# Approximate values from a learned model for possibly hypothetical materials (not calculations)

ML-r²SCAN+rVV10 run on Rb3Ba2NpSe2S4 [I-4] finished: formation energy per atom = -1.80 eV per atom
ML-r²SCAN+rVV10 run on Ga2Zr3S6 [C2/m] finished: rigidity modulus = 27.8 GPa